# Properties predicted by machine learning for known or invented materials (not first-principles results)

crystal, space group, theory, remark, result
amorphous Sn62Zn31Ge7 oxide, -, ML-r2SCAN+rVV10, a learned potential made the glass, Young's modulus 117 GPa
W2CuMgO8, P-1, ML-DFT-HSE06, -, static dielectric constant 14.1
La2NdSe3, P-62m, ML-DFT-r2SCAN, -, shear modulus 34.6 GPa
C9H17CoN6, P-1, ML-r2SCAN+rVV10, -, estimated band gap 2.98 eV